These calculated values have been blurred a little, so none is exact

{"compound": "Si", "system": "arsenic at a substitutional site adjacent to indium at a substitutional site", "method": "approximate hybrid DFT (HSE06)", "complex binding energy (isolated defects minus complex) for EF at the CBM [eV]": 1}
{"compound": "monoclinic HfO2", "space_group": "No. 14", "system": "strontium atom occupying a hafnium lattice site adjacent to a strontium atom occupying a hafnium lattice site", "method": "approximate hybrid DFT (HSE06)", "remark": "the host may rearrange around Sr_Hf–Sr_Hf(-2); the host may rearrange around Sr_Hf(0)", "complex binding energy (isolated defects minus complex) for Sr_Hf′′ + Sr_Hf^{×} -> (Sr_Hf–Sr_Hf)′′ [eV]": 1.44}